Estimates for ideal, clean interfaces

Pt₂Ge(10-11) (P-62m) on TiRu(100) (Pm-3m) was studied in estimated r2SCAN+rVV10, where its work per unit area to separate the interface into two free surfaces equals 4.85 J/m2.

a Tl(0001) coating on tetragonal zirconia-structured HfO₂(001) was studied in estimated r2SCAN+rVV10 (remark: this method failed a lab check: a work of adhesion's change between two substrates), where its reversible work per unit area to separate the interface into two free surfaces equals 0.46 J/m2.

Mo₃B₂(201) (P4/mbm) on CdSe(110) (F-43m) was studied in estimated r2SCAN+rVV10 (remark: this method failed a lab check: work of separation), where its work per unit area to separate the interface into two free surfaces equals 1.76 J/m2.

an In(101) coating on Ti₂N(101) was studied in estimated r2SCAN+rVV10 (remark: this method has passed no lab check, and failed one on pairs that react), where its reversible work per unit area to separate the interface into two free surfaces equals 2.45 J/m2.

Within estimated r2SCAN+rVV10, VB₂(10-11) (P6/mmm) on As₂Se₃(010) (P2₁/c) (remark: this method failed a lab check: work of separation) is found to have a work per unit area to separate the interface into two free surfaces of 0.53 J/m2.

V(110) on NiSi2(111) (fluorite structure) was studied in estimated r2SCAN+rVV10 (remark: this method has passed no lab check, and failed one on pairs that react), where its reversible work per unit area to separate the interface into two free surfaces equals 4.03 J/m2.

Within estimated r2SCAN+rVV10, a Ca(111) coating on NaTaO₃(001) (remark: this method failed a lab check: a work of adhesion's change between two substrates) is found to have a reversible work per unit area to separate the interface into two free surfaces of 1.61 J/m2.

Fd-3m LaNi2(110) on P-62m TaN(10-10) was studied in estimated r2SCAN+rVV10, where its work per unit area to separate the interface into two free surfaces equals 3.63 J/m2.

a Sr(111) coating on B-terminated HfB₂(0001) was studied in estimated r2SCAN+rVV10 (remark: this method has passed no lab check, and failed one on pairs that react), where its reversible work per unit area to separate the interface into two free surfaces equals 3.23 J/m2.

Cs₂PtCl₆(100) (Fm-3m) on AgInSe₂(110) (I-42d) was studied in estimated r2SCAN+rVV10, where its work per unit area to separate the interface into two free surfaces equals 0.17 J/m2.

Within estimated r2SCAN+rVV10, TaB₂(10-11) (P6/mmm) on CaBr₂(110) (Pnnm) (remark: this method failed a lab check: work of separation) is found to have a work per unit area to separate the interface into two free surfaces of 0.38 J/m2.

Within estimated r2SCAN+rVV10, ThP(100) (Fm-3m) on Ag₂F(10-10) (P-3m1) is found to have a work per unit area to separate the interface into two free surfaces of 2.26 J/m2.

Within estimated r2SCAN+rVV10, Pm-3m Ca3BiN(110) on F-43m GaP(110) is found to have a work per unit area to separate the interface into two free surfaces of 0.87 J/m2.

Within estimated r2SCAN+rVV10, Au(100) (Fm-3m) on BaSnF₆(10-10) (R-3) (remark: this method failed a lab check: work of separation) is found to have a work per unit area to separate the interface into two free surfaces of 0.3 J/m2.

Within estimated r2SCAN+rVV10, Cr₂AlC(0001) (P6₃/mmc) on GaF₃(0001) (R-3c) (remark: this method failed a lab check: work of separation) is found to have a work per unit area to separate the interface into two free surfaces of 2.11 J/m2.

I4/mmm Pa(110) on P212121 BaSiO3(001) was studied in estimated r2SCAN+rVV10 (remark: this method failed a lab check: work of separation), where its work per unit area to separate the interface into two free surfaces equals 1.35 J/m2.